| Compound | Space group | Functional | C$_{44}$ [GPa] |
|---|---|---|---|
| Sn$_2$Ag$_3$Ge$_3$Si$_6$ | I$\bar{4}$3m, No. 217 | ML-r²SCAN | 38.4 |
| SnAgLa$_2$S$_2$ | R3m, No. 160 | ML-r²SCAN | 22.6 |
| RuCa$_3$O$_6$ | R$\bar{3}$, No. 148 | ML-r²SCAN | 45.1 |
| TaFeRa$_3$O$_7$ | I4mm, No. 107 | ML-r²SCAN+U | 52.3 |
| Y9Mg4CoNi2Au2 | Pmmn | ML-r²SCAN | 28.4 |
| CoGeS$_2$ | R$\bar{3}$m, No. 166 | ML-r²SCAN+U | 36.4 |
| YAsS$_3$ | P2$_1$/c, No. 14 | ML-r²SCAN+rVV10 | 26.9 |
| CrLaMg | Imma, No. 74 | ML-r²SCAN | 29.2 |
| Ga$_6$Zn$_{21}$Mn$_7$Ba$_{28}$B | Cmmm, No. 65 | ML-r²SCAN | 14.5 |
| Sc$_4$CBiSb | Cmcm, No. 63 | ML-r²SCAN | 29.9 |
| Au$_{18}$In$_2$AlS$_3$ | P$\bar{3}$1m, No. 162 | ML-r²SCAN | 14.9 |
| NbCu$_2$LaBa$_2$S$_8$ | I4/mcm, No. 140 | ML-r²SCAN | 24.1 |